Approximate values from a learned model for known or invented materials.

With ML-HSE06, we obtain for C6H8K2O8 (P21/c) a predicted VBM–CBM gap of 6.41 eV.
Calculations on Ge/In₀.₃₁₂₅Ga₀.₆₈₇₅As₀.₃₁₂₅P₀.₆₈₇₅, strained to Al₀.₅Ga₀.₅P (110) with ML-HSE06 with spin–orbit coupling (remark: this method failed a lab check) yield a conduction band offset (In₀.₃₁₂₅Ga₀.₆₈₇₅As₀.₃₁₂₅P₀.₆₈₇₅ relative to Ge) of 0.21 eV.
With an ML model of the study of adsorption in HSE06+D4 (starting from r2SCAN's structures), we obtain for the P₂Au₃(011̄2) surface (R3̄m, No. 166) a CO adsorption energy (HSE06+D4) of -0.51 eV.
With ML-r2SCAN+rVV10, we obtain for Sc₂ZnHgSe₅ (Pnma, No. 62) a hole effective mass of 0.77 mₑ.
Calculations on Al₀.₂₅Ga₀.₇₅As₀.₀₆₂₅Sb₀.₉₃₇₅/In₀.₇₅Al₀.₁₂₅Ga₀.₁₂₅As₀.₈₁₂₅Sb₀.₁₈₇₅, strained to InP (110) with ML-HSE06 with spin–orbit coupling (remark: this method failed a lab check) yield a conduction band offset (In₀.₇₅Al₀.₁₂₅Ga₀.₁₂₅As₀.₈₁₂₅Sb₀.₁₈₇₅ relative to Al₀.₂₅Ga₀.₇₅As₀.₀₆₂₅Sb₀.₉₃₇₅) of -0.64 eV.
Calculations on a neutral missing selenium atom in AgGe₂AlSe₄ (I4̄2m, No. 121) (Se-rich) with ML-r2SCAN yield a formation energy of 2.21 eV.
Calculations on LaRh3Ge2 (P63/mmc) with ML-r2SCAN yield a bulk modulus B0 of 151 GPa.
With ML-r2SCAN, we obtain for the Pt_Ga + Ga_Pt antisite pair in IrPt₂Ga₈ (C2/m, No. 12) (charge: 0) a site-exchange energy for two neighboring atoms of 1.03 eV.